According to ML-DFT (r2SCAN), NZr₆Cl₁₅ (space group P3̄m1, No. 164) has a mean electron effective mass of 7.9 electron masses.
At the ML-r2SCAN+rVV10 level, the Nb(110)/ZrSe₂ monolayer junction shows a unrelaxed work of separation of 2.16 J/m².
According to ML-r2SCAN+rVV10 with HSE06 band edges, the H interstitial in CuP₂Se (space group Pbca, No. 61) (in the growth that favours it most) (remark: further charges may be stable) has a formation energy with Fermi level in mid gap of 1.47 eV.
At the ML-r2SCAN and r2SCAN+rVV10 level, rubidium gadolinium yttrium sulfide (Rb₂GdYS₄) (space group P3̄m1, No. 164) shows a static dielectric constant of 11.1.
At the ML-DFT (r2SCAN) level, the Ce-V-Bi compound Ce₂V₃Bi (space group P6₃/mmc, No. 194) shows a formation energy of -0.16 eV per atom.
At the ML-DFT (r2SCAN) level, melt-quenched amorphous In₁₁Pb₁₀Ga₉Se₇₀ (at.%) (remark: a learned potential made the glass) shows a static dielectric constant of 18.2.
According to ML-hybrid DFT (HSE06), zinc scandium chromium oxide (Zn₃ScCrO₆) (space group R3̄c, No. 167) has an electronic permittivity of 4.12.
At the ML-DFT (r2SCAN) level, barium lanthanum cobalt sulfide (Ba₂LaCo₅S₆) (space group C2/m, No. 12) (remark: without LO-TO splitting) shows a highest zone-center phonon frequency of 385 cm⁻¹.
According to ML-DFT (r2SCAN), nickel zirconium sulfide (NiZr₃S₆) (space group R3̄, No. 148) has a shear modulus of 39.4 GPa.
At the ML model of the study of a defect (r2SCAN, against HSE06's band edges) level, interstitial H in SiC (space group P63mc) (remark: further charges may be stable) shows a defect's formation energy in mid-gap, under the growth that favours it of 3.01 eV.
At the ML-DFT (r2SCAN) level, a (100) slab of barium silver selenide (BaAg₆Se₄) (space group I4/mmm, No. 139) shows an adsorption energy of NH2 by r2SCAN of 0.89 eV.
According to ML-hybrid DFT (HSE06), Cd₂Ni₂Te₃Se (space group C2, No. 5) has an electronic permittivity of 9.4.